# ML estimates for real and hypothetical materials (not simulated directly)

We ran ML-r²SCAN on indium gallium nitride (In5Ga2N7) in P3_1 and found that its conduction-band effective mass is 0.080 m0.
When intermetallic Y2Zr15Al2 in R-3m is calculated with ML-HSE, the predicted band-gap energy is 0.00 eV.
When Cs7Tm7Te14S in P-1 is calculated with ML-r²SCAN+rVV10 (remark: 4f levels left out), the predicted band-gap energy is 1.12 eV.
When Ba2SrTe3 in P-3m1 is calculated with ML-r²SCAN+rVV10, the conduction-band effective mass is 0.38 m0.
When potassium ytterbium indium fluoride (KYbInF6) in Imma is calculated with ML-HSE, the predicted band-gap energy is 0.27 eV.
When interstitial Cu in Sr6Pd5O15 in C2 is calculated with ML-r²SCAN with HSE06 band edges (remark: further charges may be stable), the acceptor ionization energy (0/−1) is 2.09 eV.
We ran ML-r²SCAN on yttrium copper gold oxide (Y2CuAuO4) in P-6m2 and found that its hole effective mass m_h* is 2.77 m0.
When ZnCdSe (Zn fraction 0.4375)/InAs on a (110) InAs substrate is calculated with ML-HSE06 with spin–orbit coupling (remark: this method failed a lab check), the band offset VBM(Zn0.4375Cd0.5625Se) − VBM(InAs) is -0.76 eV.